Machine-learning estimates, not calculations

At the ML-predicted r2SCAN+rVV10 level, a trigonal TiTe$_2$(0001)/trigonal NiTe$_2$(0001) junction shows a work of separation (WoS) of 0.45 J m-2.